Estimated by a model fitted to DFT

alpha-OSn, N in an interstitial position next to C replacing Sn (N_i–C_Sn) by ML-predicted HSE06 → binding energy (positive if they attract) (C_Sn(0) + N_i(+1) → C_Sn–N_i(+1)) 1.71 eV